Wherever a method is named below, the value is a machine-learned estimate of what it would give, not a calculation or measurement. Some random noise has been added.

In this work, the bulk-to-interface transfer energy (dopant energy at the best interface site minus that in the semiconductor) for one Mg atom in place of a host Ge atom at the interface of WSi2 on Ge(001) (remark: an idealized interface) at the ML-estimated r2SCAN level is -2.3 eV.
According to ML-estimated HSE06, the binding energy (separated minus paired, all defects neutral) for a single Te atom replacing Se with a single Cl atom replacing Se as its nearest neighbour in bulk 2H-WSe2 equals 0.3 eV.
Q: What is the ML-estimated HSE06 defect-pair binding energy (all species neutral, positive for attraction) for substitutional W on the Si site as a nearest neighbour of Bi substituting for Ge in SiGe, ordered as zinc blende (the real alloy is random)? A: 1.2 eV.
The best-site segregation energy obtained with ML-estimated r2SCAN for a single Mn interstitial at the Ge(111) face beneath a layer of Ir2Si (remark: an idealized interface) is -2.67 eV.
